# Surrogate-model predictions for possibly hypothetical materials

Task: estimate the ML-r2SCAN+rVV10 result for the (210) face of Al4GaAs3 (P-43m).
Answer: filled surface states above valence top 0.348 eV

Q: What does ML-r2SCAN meta-GGA give for the (100) face of Ba2PO3N (Pnma)?
A: The filled surface states above valence top is 0.350 eV.